Neural-network predictions for known or invented materials (not simulated directly):

We ran an ML model of a learned potential on melt-quenched amorphous tantalum silicon yttrium oxide (Ta0.5Si0.27Y0.23O2.135) and found that its density is 5.56 g/cm³.